Machine-learning estimates, not calculations

## F-43m InAs(100) on Fm-3m LaN(100)
ML-r²SCAN+rVV10 results
work of separation W_sep: 1.05 J/m2

## hexagonal Be(0001) grown on γ-AgI(100)
ML-r²SCAN+rVV10 results
remark: this method failed a lab check: work of separation
work of separation W_sep: 0.66 J/m2